Surrogate-model predictions

Formula & Theory & Remark & Work of separation [J/m²] \\
\hline
C2/m Nb6C5(110) on Fm-3m Pt(100) & estimated r2SCAN+rVV10 & - & 4.6 \\
P6/mmm YCo5(10-10) on R-3m LiCoO2(0001) & estimated r2SCAN+rVV10 & this method failed a lab check: work of separation & 1.55 \\
Cu$_2$SnTe$_3$ (101) deposited on Dy (0001) & estimated r2SCAN+rVV10 & - & 2.07 \\
Pd$_{20}$Te$_7$ (01$\bar{1}$2) deposited on NiSb (10$\bar{1}$1) & estimated r2SCAN+rVV10 & - & 2.4 \\
Pt$_2$Ge$_3$ (100) deposited on Zr$_5$Te$_6$ (10$\bar{1}$0) & estimated r2SCAN+rVV10 & - & 1.86 \\
CdCl$_2$ (0001) deposited on CaSO$_4$ (001) & estimated r2SCAN+rVV10 & - & 0.2 \\
TlBiS$_2$ (0001) deposited on NaTmS$_2$ (0001) & estimated r2SCAN+rVV10 & - & 0.92 \\
BaCu$_2$O$_2$ (001) deposited on Ba$_2$NF (10$\bar{1}$4) & estimated r2SCAN+rVV10 & - & 1.47 \\
NbIr$_3$ (111) deposited on ScB$_{12}$ (111) & estimated r2SCAN+rVV10 & - & 5.99 \\
CoAl (100) deposited on V$_3$B$_2$ (201) & estimated r2SCAN+rVV10 & - & 5.79 \\
P-3m1 SrMg2Sb2(0001) on R-3m NaErS2(0001) & estimated r2SCAN+rVV10 & - & 0.64 \\
P-6m2 ZrTe(11-20) on R-3m Bi(0001) & estimated r2SCAN+rVV10 & - & 0.7 \\
AlB2-type YSi$_2$ (10$\bar{1}$0) deposited on WSe$_2$ (0001) & estimated r2SCAN+rVV10 & this method failed a lab check: work of separation & 0.33 \\
B$_{13}$C$_2$ (0001) deposited on Y$_2$C (0001) & estimated r2SCAN+rVV10 & - & 3.74 \\
Fm-3m PbSe(100) on Fm-3m PbS(110) & estimated r2SCAN+rVV10 & - & 0.45 \\
InTe (100) deposited on Fe$_3$O$_4$ (100) & estimated r2SCAN+rVV10 & - & 0.96 \\